{"formula": "Rh", "case": "dilute limit of Au doping", "xc": "ML-r²SCAN", "enthalpy of solution from the pure element [eV]": 0.79}
{"formula": "AlB2P3", "sg": "Cc", "xc": "ML-r²SCAN+rVV10", "CBM effective mass [m_0]": 0.35}